Values estimated by a neural network (not first-principles results):

1. In6WO12 [R-3], interstitial Cl: an ML model of the study of a defect (r2SCAN, against HSE06's band edges, with one trapped carrier's self-interaction removed) (remark: further charges may be stable) formation energy of the defect with the Fermi level at mid-gap, under growth conditions that favour it 4.70 eV
2. tetragonal RhYSn (101) surface [P4/nmm, no. 129]: ML-RPBE energy of adsorption of CH3 (GGA-RPBE) 0.47 eV